Machine-learning estimates, not calculations

orthorhombic CuSe₂(001) on an orthorhombic MoGe₂(001) substrate by estimated r²SCAN+rVV10 => work per unit area to separate the interface into two free surfaces 2.4 J/m2